Estimates for ideal, clean interfaces

ML-r2SCAN+rVV10 gives a ZnPtF6(01-12) [R-3]/SrCN2(01-12) [R-3m] junction a work of separation of 0.96 J/m².

ML-r2SCAN+rVV10 predicts that a Li(110) [Im-3m]/Al2O3(01-12) [R-3c] junction (remark: this method failed a lab check: work of separation) has a work of separation of 1.24 J/m².

ML-r2SCAN+rVV10 predicts that a Bi2O2Te(112) [I4/mmm]/Nd2O3(01-11) [P-3m1] junction has a work of separation of 0.93 J/m².

ML-r2SCAN+rVV10 gives a CsAu(110) [Pm-3m]/AlAs(110) [F-43m] junction a work of separation of 0.73 J/m².

ML-r2SCAN+rVV10 predicts that a Sr3As4(110) [Fdd2]/SrSnO3(010) [Pnma] junction has a work of separation of 1.53 J/m².

ML-r2SCAN+rVV10 gives a Si2N2O(010) [Cmc2_1]/CaCO3(0001) [R-3c] junction a work of separation of 1.65 J/m².

ML-r2SCAN+rVV10 predicts that a Pt2Si(101) [I4/mmm]/ThSe(100) [Fm-3m] junction has a work of separation of 2.37 J/m².

ML-r2SCAN+rVV10 predicts that a RbErO2(0001) [R-3m]/AgScSe2(10-10) [P-3m1] junction has a work of separation of 0.34 J/m².

ML-r2SCAN+rVV10 gives an InSe(0001) [P6_3/mmc]/TaVO5(100) [Pnma] junction a work of separation of 0.15 J/m².

ML-r2SCAN+rVV10 gives the Na(110)/Ti-terminated Ti2GaC(0001) interface (remark: this method has passed no lab check, and failed one on pairs that react) a work of separation of 1.39 J/m².

ML-r2SCAN+rVV10 gives a Fe2B(101) [I4/mcm]/Ti2GaN(0001) [P6_3/mmc] junction a work of separation of 5.24 J/m².

ML-r2SCAN+rVV10 gives a Nb5N6(10-10) [P6_3/mcm]/YRh2(110) [Fd-3m] junction a work of separation of 3.49 J/m².

ML-r2SCAN+rVV10 gives a Zr5Ge3(0001) [P6_3/mcm]/Pt(100) [Fm-3m] junction a work of separation of 5.8 J/m².

ML-r2SCAN+rVV10 predicts that a Sr3SnO(110) [Pm-3m]/SnO(001) [P4/nmm] junction (remark: this method failed a lab check: work of separation) has a work of separation of 0.49 J/m².

ML-r2SCAN+rVV10 predicts that P-6m2 MoP(10-10) on I-42d AgInTe2(001) (remark: this method failed a lab check: work of separation) has a work of separation of 0.99 J/m².

ML-r2SCAN+rVV10 gives P6/mmm MgB2(10-11) on P-3m1 CaCd2Sb2(01-11) (remark: this method failed a lab check: work of separation) a work of separation of 1.16 J/m².

ML-r2SCAN+rVV10 predicts that a HfN(100) [Fm-3m]/Si(111) [Fd-3m] junction (remark: this method failed a lab check: work of separation) has a work of separation of 2.47 J/m².

ML-r2SCAN+rVV10 gives a RuO2(100) [P4_2/mnm]/BeTe(110) [F-43m] junction (remark: this method failed a lab check: work of separation) a work of separation of 1.63 J/m².

ML-r2SCAN+rVV10 gives an YSi2(001) [I4_1/amd]/PtGe(001) [Pnma] junction a work of separation of 2.29 J/m².

ML-r2SCAN+rVV10 predicts that the In(101)/WSi2(110) interface (remark: this method has passed no lab check, and failed one on pairs that react) has a work of separation of 1.79 J/m².

ML-r2SCAN+rVV10 predicts that a TiTc(111) [Pm-3m]/Sb2Te2Se(0001) [R-3m] junction (remark: this method failed a lab check: work of separation) has a work of separation of 2.53 J/m².

ML-r2SCAN+rVV10 gives a TaRuSb(110) [F-43m]/La2O2Te(103) [I4/mmm] junction a work of separation of 1.43 J/m².

ML-r2SCAN+rVV10 predicts that a Nb3Al2C(110) [P4_132]/AcH2(110) [Fm-3m] junction has a work of separation of 1.92 J/m².

ML-r2SCAN+rVV10 predicts that the Ga(010)/PdSi(011) interface (remark: this method has passed no lab check, and failed one on pairs that react) has a work of separation of 2.02 J/m².

ML-r2SCAN+rVV10 gives a Cu3Al(100) [Pmmn]/SrSn(010) [Cmcm] junction a work of separation of 1.36 J/m².

ML-r2SCAN+rVV10 gives I4/mmm Mn2Au(103) on Fm-3m TmN(100) (remark: this method failed a lab check: work of separation) a work of separation of 2 J/m².

ML-r2SCAN+rVV10 predicts that an YNi2(110) [Fd-3m]/Pt2Ge(10-10) [P-62m] junction has a work of separation of 3.88 J/m².

ML-r2SCAN+rVV10 predicts that a V(100) [Im-3m]/NbP(001) [I4_1md] junction has a work of separation of 4.58 J/m².

ML-r2SCAN+rVV10 predicts that a LaCuO3(01-12) [R-3c]/PtIn2(111) [Fm-3m] junction has a work of separation of 2.81 J/m².

ML-r2SCAN+rVV10 predicts that a Mo2N(100) [I4_1/amd]/HfRu(110) [Pm-3m] junction has a work of separation of 3.8 J/m².

ML-r2SCAN+rVV10 predicts that a CaS(100) [Fm-3m]/CaI2(0001) [P-3m1] junction has a work of separation of 0.22 J/m².

ML-r2SCAN+rVV10 predicts that a Na2O(111) [Fm-3m]/KDyS2(0001) [R-3m] junction has a work of separation of 0.6 J/m².